# ML estimates for possibly hypothetical materials (not simulated directly)

ML-r2SCAN+U run on Sc2MoO6 (P-1), (02-1) surface finished: γ_surf = 0.71 J m⁻²
ML-r2SCAN+rVV10 run on Co2FeAl (110) covered by Pt3Ge (112) (remark: this method failed a lab check) finished: work per unit area to separate the interface into two free surfaces = 4.06 J m⁻²
ML-r2SCAN run on (121)-oriented tetragonal RuPd4 surface (I4/m) finished: energy of adsorption of CH3 (r²SCAN meta-GGA) = 0.42 eV
ML-HSE06 run on (20-1)-oriented monoclinic barium metavanadate surface (C2/m), from the bulk band edges finished: E_vac − E_VBM = 9.40 eV
ML-GW (G₀W₀@r2SCAN) run on orthorhombic CaNb2Sc2O11 (Pbca) finished: predicted energy band gap = 5.12 eV
ML-r2SCAN+rVV10 run on rhombohedral U2H2IBr3 (R3c) finished: predicted energy band gap = 0.93 eV
ML-r2SCAN run on orthorhombic Ti6CrZn (Cmcm) finished: bare plasma frequency ωpl = 2.08 eV
ML-HSE06 + SOC run on In0.3125Ga0.6875As0.75P0.25–In0.375Al0.25Ga0.375As0.125P0.875 heterointerface, coherently strained to (001)-oriented AlAs0.25P0.75 (remark: this method failed a lab check) finished: conduction band discontinuity ΔEc (positive if higher in In0.375Al0.25Ga0.375As0.125P0.875) = 0.21 eV
ML-r2SCAN+rVV10 with HSE06 band edges run on Fe (110)/Ca4Bi2O (001) Schottky contact (remark: this method failed a lab check) finished: Schottky barrier to the conduction band = 0.27 eV
ML-r2SCAN+rVV10 with HSE06 band edges run on Pd (100)/FeAs2 (101) Schottky contact (remark: this method failed a lab check) finished: Schottky barrier to the conduction band = 0.74 eV
ML-HSE06 + SOC run on In0.1875Al0.125Ga0.6875N–Al0.8125In0.1875N heterointerface, coherently strained to (0001)-oriented GaN (remark: this method failed a lab check) finished: conduction band discontinuity ΔEc (positive if higher in In0.1875Al0.8125N) = 0.71 eV
ML-r2SCAN+U run on monoclinic CaCo2NiSb14O28 (C2) (remark: without LO-TO splitting) finished: highest Γ-point phonon frequency = 758 cm^-1
ML-HSE06 run on Hf7ZrO16 (P-1), F on O's site (remark: further charges may be stable) finished: transition level ε(+1/0) measured from the VBM = 5.07 eV
ML-r2SCAN run on amorphous Y55Ti45 oxide (remark: a learned potential made the glass) finished: static relative permittivity εr = 22.4
ML-r2SCAN+rVV10 run on a-W0.75Ta0.25O2.88 (remark: a learned potential made the glass) finished: elastic modulus = 45.4 GPa
ML-r2SCAN run on orthorhombic Ag3Pd4Al4 (Immm) finished: predicted energy band gap = 0.00 eV
ML-r2SCAN run on triclinic Sr7Ca2Sn5Ge4P14N4 (P-1) finished: isotopically pure average lattice thermal conductivity at room temperature (r2SCAN, BTE) = 1.29 W/(m·K)
ML-r2SCAN+U and HSE06 run on triclinic V5CoBi2PdO11 (P-1) finished: ε∞ = 7.83
ML-r2SCAN+rVV10 with HSE06 band edges run on Cd (10-10)/ML PtSe2 contact (remark: this method failed a lab check) finished: Schottky barrier to the conduction band = 0.68 eV
ML-r2SCAN run on Nb on AlP (110) finished: γ_int = 0.31 J m⁻²
ML-r2SCAN run on monoclinic ScGaIn2S6 (C2/c) finished: electron effective mass m* = 0.80 m₀
ML-RPBE run on (110)-oriented orthorhombic Sc2Ga2Ge3 surface (Cmcm) finished: RPBE ΔE_ads(*N) = -0.28 eV
ML-r2SCAN run on C30H24CoN4O14 (P-1) finished: low-frequency dielectric constant = 4.62
ML-DD-RSH-CAM run on Be2GaGeSiN5 (C2221), N vacancy (remark: further charges may be stable) finished: transition level ε(+1/0) measured from the VBM = 4.16 eV
ML-r2SCAN with HSE06's shift run on a-Hf0.65La0.2Al0.15O1.82 (remark: a learned potential made the glass; this method failed a lab check) finished: predicted Tauc gap = 5.58 eV
ML-HSE06 run on C17H13AlN3O6 (C2) finished: predicted energy band gap = 3.56 eV
ML-r2SCAN run on monoclinic RhNb4 (C2/m), neutral Nb-site vacancy, niobium chemical potential at its upper limit finished: E_f = 2.59 eV
ML-r2SCAN run on Au3Cu on CdSe (10-10) finished: γ_int = 0.67 J m⁻²
ML-r2SCAN+rVV10 run on rhombohedral SrMgB2H8 (R3m) finished: B0 = 33.1 GPa
ML-r2SCAN+rVV10 with HSE06 band edges run on film of SrAu2O4 (100) on trigonal SiO2 (10-11), lattice match 3 finished: valence band discontinuity ΔEv (positive if higher in SrAu2O4) = 1.96 eV
ML-r2SCAN run on triclinic Sr12Ca2Zr6Si3O32 (P-1) finished: ε∞ = 3.73
ML-r2SCAN run on TiPt2 (Fd-3m), (110) surface finished: r²SCAN ΔE_ads(S) = -2.52 eV